Estimates for ideal, clean interfaces

Pnma Bi2S3(100) on F-43m ErAuSn(110); ML-estimated r²SCAN+rVV10; work of separation: 1.38 J/m²